Output of a DFT surrogate for possibly hypothetical materials:

| compound | functional | remark | ΔEf [eV per atom] |
|---|---|---|---|
| a-B₀.₆₁Hf₀.₃Zr₀.₀₉O₁.₆₉₅ | ML-r2SCAN+rVV10 | a learned potential made the glass | -3.04 |
| a-PYOxNy (P:Y = 89:11, O:N = 57:43) | ML-r2SCAN+rVV10 | a learned potential made the glass | -1.80 |
| a-Zn₀.₄₉Sn₀.₂₂Al₀.₁₉B₀.₁O₁.₃₆₅ | ML-r2SCAN+rVV10 | a learned potential made the glass | -2.04 |
| a-Nb₀.₇₈Ga₀.₁₄Zn₀.₀₈O₂.₂₄ | ML-r2SCAN+rVV10 | a learned potential made the glass | -2.69 |
| a-Ge₀.₄₇Si₀.₁₃Se₀.₄ | ML-r2SCAN+rVV10 | a learned potential made the glass | -0.08 |
| a-Ta₀.₄₄Hf₀.₂₈Zr₀.₂₈O₂.₂₂ | ML-r2SCAN+rVV10 | a learned potential made the glass | -3.38 |
| amorphous As15Sb8Se77 | ML-r2SCAN+rVV10 | a learned potential made the glass | 0.00 |
| Fe₀.₅₄Zr₀.₂₁Si₀.₀₅B₀.₂ metallic glass | ML-r2SCAN meta-GGA | a learned potential made the glass | -0.11 |